A fitted model's guesses for possibly hypothetical materials (not first-principles results).

* europium titanium oxide EuTi₄O₉ (space group Pmmn), europium diffusing interstitially, ion charge: 2, path: the easiest: ML-r2SCAN on a learned potential's paths migration barrier 2.29 eV